formula	symmetry	theory	result
rhombohedral BaSrNiAl	R3m	ML-r2SCAN+rVV10	spin polarization P of the electric current -5 %
cubic CuAlCr4S8	F-43m	ML-r²SCAN	B/G 2.0
orthorhombic InRu2O5	Pbam	ML-r²SCAN	magnetisation μ0M 0.00 T
monoclinic SrAl3Ag	P2_1/m	ML-r²SCAN	Im ε_inter at ħω = 5 eV 3.5